compound & space group & theory & universal anisotropy index \\
\hline
BaPd$_2$Ga$_3$ & Cmcm & ML-DFT-r2SCAN & 0.54 \\
Sr$_6$Mo$_2$N & Fm$\bar{3}$m & ML-DFT-r2SCAN & 1.13 \\
TaWSi & Fmmm & ML-DFT-r2SCAN & 0.170 \\
YSc$_4$Mg$_5$ & P4/mmm & ML-DFT-r2SCAN & 4.4 \\
PuV$_2$Ag$_2$NO$_{10}$ & P$\bar{1}$ & ML-r2SCAN+U & 3.0 \\
Ag2PbSe2 & C2/c & ML-DFT-r2SCAN & 2.20 \\
BiTe$_2$MoPd$_7$ & C2 & ML-DFT-r2SCAN & 1.31 \\
YCdGa$_{17}$ & R3m & ML-DFT-r2SCAN & 0.92 \\
Pd5BiBa & P4/mmm & ML-DFT-r2SCAN & 0.74 \\
CsMo$_3$Br$_3$I$_4$ & R$\bar{3}$ & ML-r2SCAN+U+rVV10 & 1.25 \\
MnF$_5$Zn$_4$ & P4/mmm & ML-DFT-r2SCAN & 1.34 \\
Fe$_5$Pd$_6$Ge & Immm & ML-DFT-r2SCAN & 1.40 \\
SrPtAuGa$_2$ & P4/nmm & ML-DFT-r2SCAN & 1.13 \\
TaAl$_2$Cu & Cmmm & ML-DFT-r2SCAN & 0.55 \\
Rb2HfO3 & Pnma & ML-r2SCAN+rVV10 & 2.35 \\
Ag3BeGe4O8 & Cmc21 & ML-DFT-r2SCAN & 1.99 \\
CaRuP & P4/nmm & ML-r2SCAN+rVV10 & 2.29 \\
Ti$_2$AuP & Cmcm & ML-DFT-r2SCAN & 1.62 \\
SrZn$_2$Sn & R$\bar{3}$m & ML-DFT-r2SCAN & 1.36 \\
Ba$_2$PdPtGa$_6$ & R$\bar{3}$m & ML-DFT-r2SCAN & 0.66 \\
Zr$_{10}$C$_9$ & C2/c & ML-DFT-r2SCAN & 0.0146 \\
HfZr3Ti2B3 & Cmce & ML-DFT-r2SCAN & 0.34 \\
UPb & C2/m & ML-DFT-r2SCAN & 1.17 \\
Sc$_8$SiSe$_4$H$_3$ & R$\bar{3}$m & ML-DFT-r2SCAN & 0.33 \\
RhPt4Au & C2/m & ML-DFT-r2SCAN & 0.55 \\
La$_2$YIn$_6$Ge$_4$Ir$_2$ & P4mm & ML-DFT-r2SCAN & 0.164 \\
TaTi$_8$Nb$_6$AlCo$_2$ & R$\bar{3}$ & ML-DFT-r2SCAN & 0.34 \\
Sc6AuSb2 & P-62m & ML-DFT-r2SCAN & 0.267 \\
YZn2Ag4Sb & C2/m & ML-DFT-r2SCAN & 2.47 \\
Tm$_6$Bi$_5$Te & C2/m & ML-r2SCAN+rVV10 & 1.04 \\
RhAsSe & R$\bar{3}$ & ML-r2SCAN+rVV10 & 0.30 \\
YSc$_5$ & R32 & ML-DFT-r2SCAN & 0.100 \\